# Predictions of a model fitted to DFT

Compound & Functional & Remark & Modulus of elasticity [GPa] \\
\hline
amorphous B2O3–CaO–Al2O3 (61.9 mol% B2O3, 30.5 mol% CaO, 7.6 mol% Al2O3) & ML-r2SCAN+rVV10 & a learned potential made the glass & 55 \\
amorphous C59H41 (1.680 g/cm3) & ML-r2SCAN+rVV10 & a learned potential made the glass & 88 \\
amorphous GeO2–MgO–SiO2 (58 mol% GeO2, 29 mol% MgO, 13 mol% SiO2) & ML-r2SCAN+rVV10 & a learned potential made the glass & 77 \\
amorphous Sb31P15Se34As20 & ML-r2SCAN+rVV10 & a learned potential made the glass & 24 \\
amorphous Ni58Si36Nb6 & ML-DFT (r2SCAN) & a learned potential made the glass; the modulus is about 15% above a fully relaxed glass's & 150 \\
amorphous SiO2–ZnO–Al2O3–La2O3 (63 mol% SiO2, 26.5 mol% ZnO, 7.7 mol% Al2O3, 2.8 mol% La2O3) & ML-r2SCAN+rVV10 & a learned potential made the glass & 73 \\
amorphous Co65Zr11B24 (at.%) & ML-DFT (r2SCAN) & a learned potential made the glass; the modulus is about 15% above a fully relaxed glass's & 178 \\
amorphous Na2O–BaO (52.7 mol% Na2O, 47.3 mol% BaO) & ML-r2SCAN+rVV10 & a learned potential made the glass & 36 \\
amorphous SiO2–ZrO2–Y2O3 (49.4 mol% SiO2, 35.6 mol% ZrO2, 14.9 mol% Y2O3) & ML-r2SCAN+rVV10 & a learned potential made the glass & 98 \\
amorphous WO3–La2O3 (73.4 mol% WO3, 26.6 mol% La2O3) & ML-r2SCAN+rVV10 & a learned potential made the glass & 48 \\
amorphous Al2O3–GeO2–B2O3 (49.6 mol% Al2O3, 34.7 mol% GeO2, 15.7 mol% B2O3) & ML-r2SCAN+rVV10 & a learned potential made the glass & 116 \\
amorphous SiO2–Na2O–Al2O3 (85.7 mol% SiO2, 10.9 mol% Na2O, 3.4 mol% Al2O3) & ML-r2SCAN+rVV10 & a learned potential made the glass & 60 \\